ML-r2SCAN meta-GGA gives orthorhombic DyGdSO<sub>4</sub> in Pbcm a m<sub>e</sub>* of 3.3 m0. ML-r2SCAN+rVV10 predicts that triclinic C<sub>23</sub>H<sub>32</sub>O<sub>6</sub> in P1 has a m<sub>e</sub>* of 11.5 m0.